compound  symmetry  functional  remark  result
Ag₀.₅K₀.₅TaO₃/YLuO₃ heterojunction on a (001) PbZr₀.₂₅Hf₀.₇₅O₃ substrate  -  an ML model of a dielectric-dependent hybrid + SOC  this method failed a lab check  Ec(second layer) - Ec(first layer) 2.87 eV
LiTl3Se2O8  P63mc  ML-r²SCAN  without LO-TO splitting  highest optical phonon frequency at Γ 895 cm-1
film of Ir(001) on NaF(110)  -  ML-r²SCAN+rVV10 with HSE06 band edges  -  n-type SBH 3.98 eV
YNiSb(110)/orthorhombic BaTiO₃(010) interface  -  ML-r²SCAN+rVV10  this method failed a lab check  work of separation (WoS) 1.57 J/m^2